Surrogate-model predictions

Calculations on a sodium–silver defect pair (Na_i–Ag_Si) in diamond cubic elemental silicon with ML-estimated HSE06 yield a pairing energy (positive = bound) for (Ag_Si–Na_i)′ formed from Ag_Si′′ + Na_i^{•} of 1.13 eV.

Calculations on an iron–carbon defect pair (Fe_i–C_Mo) in 2H-moly disulfide with estimated HSE06 (remark: shallow levels aren't counted) yield a (0/−) acceptor level above the valence band of 1.3 eV.

Calculations on F migration by the interstitial mechanism in Al2O3 in C2/m (θ-phase, charge +1) with estimated r2SCAN yield a migration barrier of 1.35 eV.

Calculations on a niobium–calcium defect pair (Nb_Si–Ca_Si) in low quartz (silicon(IV) oxide) with ML-HSE06 yield a pairing energy (positive = bound) for E_F at the VBM of 0.15 eV.